Learned estimates of DFT results for materials that may not exist (not first-principles results):

Calculations on the β-AlIn0.5Ga0.5O3/β-Al1.5In0.5O3 heterojunction, pseudomorphic on β-AlGaO3(010) with an ML model of a dielectric-dependent hybrid with spin–orbit coupling (remark: this method failed a lab check) yield a hole barrier from the first layer into the second of 0.22 eV. Calculations on the La0.5Bi0.5InO3/BaHf0.25Ge0.75O3 heterojunction, pseudomorphic on Ba0.5Pb0.5Zr0.5Ti0.5O3(001) with an ML model of a dielectric-dependent hybrid with spin–orbit coupling (remark: this method failed a lab check) yield a hole barrier from the first layer into the second of 0.79 eV. With an ML model of a dielectric-dependent hybrid with spin–orbit coupling, we obtain for the BaTiO3/BaTi0.5Ge0.5O3 heterojunction, pseudomorphic on SrTiO3(001) (remark: this method failed a lab check) a hole barrier from the first layer into the second of 0.24 eV. Calculations on the β-Al1.5Ga0.5O3/β-AlGaO3 heterojunction, pseudomorphic on β-Al1.5In0.25Ga0.25O3(010) with an ML model of a dielectric-dependent hybrid with spin–orbit coupling (remark: this method failed a lab check) yield a hole barrier from the first layer into the second of -0.13 eV. Calculations on YAl0.25In0.75O3/SrZrO3 on K0.5Ag0.5NbO3(001) with an ML model of a dielectric-dependent hybrid with spin–orbit coupling (remark: this method failed a lab check) yield a hole barrier from the first layer into the second of 0.60 eV. With an ML model of a dielectric-dependent hybrid with spin–orbit coupling, we obtain for the K0.5Na0.5TaO3/Ba0.5Pb0.5TiO3 heterojunction, pseudomorphic on YLuS3(001) (remark: this method failed a lab check) a hole barrier from the first layer into the second of -1.07 eV. With an ML model of a dielectric-dependent hybrid with spin–orbit coupling, we obtain for the CaTiO3/K0.5Na0.5SbO3 heterojunction, pseudomorphic on KTa0.75Nb0.25O3(001) (remark: this method failed a lab check) a hole barrier from the first layer into the second of 0.58 eV. With an ML model of a dielectric-dependent hybrid with spin–orbit coupling, we obtain for the β-Al0.75In0.25GaO3/β-AlGaO3 heterojunction, pseudomorphic on β-In0.5Ga1.5O3(001) (remark: this method failed a lab check) a hole barrier from the first layer into the second of 0.07 eV. With an ML model of a dielectric-dependent hybrid with spin–orbit coupling, we obtain for the La0.5Bi0.5InO3/SrHfO3 heterojunction, pseudomorphic on Sr0.5Ca0.5SnO3(001) (remark: this method failed a lab check) a hole barrier from the first layer into the second of 1.18 eV. Calculations on K0.5Ag0.5NbO3/YScO3 on SrHfO3(001) with an ML model of a dielectric-dependent hybrid with spin–orbit coupling (remark: this method failed a lab check) yield a hole barrier from the first layer into the second of 0.46 eV. Calculations on the La0.5Y0.5ScO3/SrZrO3 heterojunction, pseudomorphic on Ca0.5Pb0.5Zr0.5Ge0.5O3(001) with an ML model of a dielectric-dependent hybrid with spin–orbit coupling (remark: this method failed a lab check) yield a hole barrier from the first layer into the second of 0.57 eV. With an ML model of a dielectric-dependent hybrid with spin–orbit coupling, we obtain for the β-Al0.75In0.5Ga0.75O3/β-AlIn0.25Ga0.75O3 heterojunction, pseudomorphic on β-Al0.25Ga1.75O3(−201) (remark: this method failed a lab check) a hole barrier from the first layer into the second of 0.37 eV. Calculations on the PbHfO3/BiLuO3 heterojunction, pseudomorphic on NdScO3(001) with an ML model of a dielectric-dependent hybrid with spin–orbit coupling (remark: this method failed a lab check) yield a hole barrier from the first layer into the second of -0.28 eV. Calculations on the Sr0.5Pb0.5HfO3/LaScO3 heterojunction, pseudomorphic on YScO3(001) with an ML model of a dielectric-dependent hybrid with spin–orbit coupling (remark: this method failed a lab check) yield a hole barrier from the first layer into the second of 0.78 eV. Calculations on the KNbO3/LaAl0.5Sc0.5O3 heterojunction, pseudomorphic on Ba0.5Pb0.5SnO3(001) with an ML model of a dielectric-dependent hybrid with spin–orbit coupling (remark: this method failed a lab check) yield a hole barrier from the first layer into the second of 0.31 eV. Calculations on PbTiO3/Ba0.5Sr0.5Zr0.75Sn0.25O3 on CaTiO3(001) with an ML model of a dielectric-dependent hybrid with spin–orbit coupling (remark: this method failed a lab check) yield a hole barrier from the first layer into the second of 1.68 eV.